# Output of a DFT surrogate for possibly hypothetical materials (not simulated directly)

With ML-HSE06 + spin-orbit coupling, we obtain for the InAs/In₀.₁₂₅Al₀.₃₁₂₅Ga₀.₅₆₂₅As₀.₅₆₂₅P₀.₄₃₇₅ heterojunction on a (001) In₀.₄₃₇₅Ga₀.₅₆₂₅As substrate (remark: this method failed a lab check) a conduction band offset ΔEc (positive if lower in InAs) of 0.85 eV.

With ML-r²SCAN+rVV10, we obtain for melt-quenched amorphous Ge₆₂Si₆Se₃₂ (remark: a learned potential made the glass) a ΔE_form of 0.00 eV atom⁻¹.

With ML-r²SCAN+rVV10 with HSE06 band edges, we obtain for the DyCl₃ (001)/cubic ZnS (110) interface (remark: 4f levels left out) a valence band offset ΔEv (positive if lower in ZnS) of -1.85 eV.

With ML-r2SCAN meta-GGA, we obtain for melt-quenched amorphous 63SiO₂–26.7La₂O₃–10.3Al₂O₃ (mol%) (remark: a learned potential made the glass) an energy of formation per atom of -3.31 eV atom⁻¹.